Task: estimate the ML model of the study of a defect (r2SCAN+rVV10, against HSE06's band edges, with one trapped carrier's self-interaction removed) result for Be on Al's site in Al2Te2Se [Cmc21] (remark: further charges may be stable).
Answer: defect's formation energy in mid-gap, under the growth that favours it 0.17 eV